ML-r2SCAN meta-GGA gives Y3Ge3Pd7Au (#155) an absorption of a small sphere in water (700 to 1350 nm) of 5.64 μm²/μm³.
ML-r2SCAN meta-GGA predicts that LaBi2AsSeS5 (P21/m) (at 300 K) has a lattice thermal conductivity (c) of 0.65 W/(m K).
ML-r2SCAN+U gives AlHfBO5 (#155) a hydrostatic bulk modulus of 206 GPa.
ML-r2SCAN+U predicts that Rb3CoO3 (#3) has a magnon bandwidth of 5.9 meV.
ML-r2SCAN+U predicts that MgSc2TiNi3O9 (#82) has a density of 4.72 g/cm³.
ML-r2SCAN meta-GGA gives IrCa (#194) an elastic constant (C12) of 81 GPa.
ML-r2SCAN meta-GGA predicts that BaLuPt4N7 (#186) has a distance to the next conduction band of 0.07 eV.
ML-r2SCAN+rVV10 shifted to the HSE06 gap gives BaSr2Mg3Zn3N6 (#14) a refractive index at long wavelengths of 2.44.